Machine-learning estimates, not calculations

According to ML-HSE06, one Cu atom in place of a host Hf atom directly beside a single La atom replacing Hf in monoclinic HfO2 has a binding energy of the pair in charge state +1 of 1.31 eV. At the surrogate HSE06 level, the nearest-neighbour configuration of Fe substituting for Al and interstitial Mn in w-AlN (remark: shallow levels aren't counted) shows a transition level above valence band (0/-1) of 3.99 eV. According to surrogate HSE06, a vacancy left by a missing Si atom and Ni at an interstitial site on neighbouring sites in 4H-SiC (remark: shallow levels aren't counted) has an energy of the 0/-1 transition above the valence band top of 1.5 eV. At the estimated HSE06 level, K on the In sublattice in the first coordination shell of Sn substituting for Ga in In0.5Ga0.5As, with In and Ga in alternate (001) planes (the real alloy is mostly random) (remark: shallow levels aren't counted) shows a distance of the 0/-1 level below the conduction band of 0.52 eV.